Estimated by a model fitted to DFT

According to ML-predicted r2SCAN+rVV10, TiAl(101) deposited on rock salt-structured NbC(110) (remark: this method has passed no lab check, and failed one on pairs that react) has an ideal work of separation of 4.14 J/m².
At the ML-predicted r2SCAN+rVV10 level, a cubic ScSb(100)/cubic C(100) junction (remark: this method failed a lab check: work of separation) shows an ideal work of separation of 2.85 J/m².
According to ML-predicted r2SCAN+rVV10, Pnma BiCuS2(001) on Fm-3m CaSe(100) has an ideal work of separation of 0.48 J/m².
At the ML-predicted r2SCAN+rVV10 level, Li(110) deposited on TiO2(001) (anatase type) (remark: this method failed a lab check: a work of adhesion's change between two substrates) shows an ideal work of separation of 2.16 J/m².
At the ML-predicted r2SCAN+rVV10 level, a hexagonal Pd2Si(10-10)/fcc Pb(111) junction shows an ideal work of separation of 1.96 J/m².
At the ML-predicted r2SCAN+rVV10 level, a rhombohedral RbLuS2(10-11)/orthorhombic MgSiN2(100) junction shows an ideal work of separation of 0.56 J/m².
At the ML-predicted r2SCAN+rVV10 level, a B2 HoRh(110)/tetragonal TaO2(110) junction shows an ideal work of separation of 2.4 J/m².
At the ML-predicted r2SCAN+rVV10 level, Pnma NiGe(001) on Fm-3m TaN(100) shows an ideal work of separation of 1.91 J/m².
At the ML-predicted r2SCAN+rVV10 level, a tetragonal Ga2Te5(121)/cubic InP(100) junction shows an ideal work of separation of 0.91 J/m².
According to ML-predicted r2SCAN+rVV10, Pm-3m LaMg(110) on R-3m Ba2NF(01-12) (remark: this method failed a lab check: work of separation) has an ideal work of separation of 0.33 J/m².
According to ML-predicted r2SCAN+rVV10, a cubic PtAl(100)/CrB-type NiB(111) junction has an ideal work of separation of 2.63 J/m².
At the ML-predicted r2SCAN+rVV10 level, La(001) deposited on zircon-structured YPO4(100) (remark: this method failed a lab check: a work of adhesion's change between two substrates) shows an ideal work of separation of 1.13 J/m².
At the ML-predicted r2SCAN+rVV10 level, a c-BN(110)/skutterudite IrAs3(110) junction shows an ideal work of separation of 0.85 J/m².
According to ML-predicted r2SCAN+rVV10, a tetragonal Zr2Ni(211)/skutterudite IrSb3(110) junction (remark: this method failed a lab check: work of separation) has an ideal work of separation of 3.15 J/m².
At the ML-predicted r2SCAN+rVV10 level, I4mm BaSrTi2O6(110) [perovskite (100)] on I4/mmm SnF4(001) shows an ideal work of separation of 0.65 J/m².
At the ML-predicted r2SCAN+rVV10 level, a tetragonal TaAs(001)/L12 HfIr3(100) junction shows an ideal work of separation of 5.42 J/m².